Values estimated by a neural network for known or invented materials

Task: estimate the ML-r²SCAN+rVV10 result for tetragonal Sn (100) on monoclinic Nb6C5 (021) (remark: this method failed a lab check).
Answer: work of separation W_sep 2.3 J/m^2